| Crystal | Space group | Method | Estimated excess of the optical onset over the energy gap [eV] |
|---|---|---|---|
| BiFeLa2O6 | R3 | ML-r2SCAN+U shifted to the HSE06 gap | 0.14 |
| tetragonal Ge1 O6 Ti2 | P4₂/mnm | ML-r2SCAN shifted to the HSE06 gap | 0.90 |
| monoclinic O7 Sr1 Te2 Zn2 | C2 | ML-r2SCAN shifted to the HSE06 gap | 0.10 |
| monoclinic In5 Li1 Se8 | C2 | ML-r2SCAN+rVV10 shifted to the HSE06 gap | 0.11 |
| K2Ti2O5 | C2/m | ML-r2SCAN shifted to the HSE06 gap | 0.09 |
| monoclinic Au1 Li3 Na2 O4 | C2/m | ML-r2SCAN shifted to the HSE06 gap | 0.44 |
| monoclinic B2 O1 Te2 | C2/m | ML-r2SCAN shifted to the HSE06 gap with spin–orbit coupling | 0.66 |
| monoclinic Cd2 Cs1 Pb2 Rb3 | Pm | ML-r2SCAN shifted to the HSE06 gap with spin–orbit coupling | 0.24 |
| rhombohedral Al2 O6 Sn1 Zn1 | R3 | ML-r2SCAN+rVV10 shifted to the HSE06 gap | 0.22 |
| monoclinic Br6 Mg1 Pb2 | C2/m | ML-r2SCAN+U+rVV10 shifted to the HSE06 gap | 0.24 |
| monoclinic Cd1 Ga12 H12 | Cc | ML-r2SCAN+rVV10 shifted to the HSE06 gap | 0.20 |
| cubic Br6 Fr2 Sb1 Tl1 | Fm-3m | ML-r2SCAN+rVV10 shifted to the HSE06 gap | 0.06 |
| cubic F6 In1 Na1 Rb2 | Fm-3m | ML-r2SCAN shifted to the HSE06 gap | 0.24 |
| monazite-type SrCrO₄ | - | ML-r2SCAN shifted to the HSE06 gap | 0.06 |
| monoclinic Ce2 Cl2 O17 W7 | P2/c | ML-r2SCAN shifted to the HSE06 gap | 0.14 |
| rhombohedral Ag3 Cl1 S3 Te1 | R3m | ML-r2SCAN shifted to the HSE06 gap | 0.32 |